Machine-learning estimates, not calculations

TiRu(111)/ZrIr₃(111) interface by ML-r2SCAN+rVV10 -> interface separation energy 4.5 J/m^2